Calculated results with some random noise added

approximate HSE06 run on α-Al2O3, O interstitial adjacent to one H atom in an interstitial position finished: binding energy (positive if they attract) (between neutral defects) = 2.77 eV